V$_4$InGaCuP$_2$O$_{19}$(1 0 0) slab in P$\bar{1}$, from the bulk band edges; ML-r2SCAN; IP: 7.7 eV
Co$_2$MnO$_4$(0 1 1) slab in Imma, from the bulk band edges; ML-r2SCAN+U; IP: 4.1 eV
Cs3Rb3Ca2Sn4P6 in Pmc21, (001) surface, from the bulk band edges; ML-HSE06; IP: 2.0 eV
ordered MgTe$_{0.0625}$S$_{0.9375}$(1 1 0) slab in I$\bar{4}$3m, from the bulk band edges; ML-HSE06; IP: 6.7 eV
CaRuO$_3$(1 1 $\bar{1}$) slab in P2$_1$/m, from the bulk band edges; ML-r2SCAN; IP: 4.7 eV
Ba2NiWO6 in Fm-3m, (111) surface, from the bulk band edges; ML-r2SCAN+U; IP: 4.8 eV
BaGe2S5 in Pnma, (210) surface, from the bulk band edges; ML-HSE06; IP: 6.7 eV
LuBi$_7$Sb$_8$O$_{32}$(3 1 $\bar{1}$) slab in C2, from the bulk band edges; ML-HSE06; IP: 7.7 eV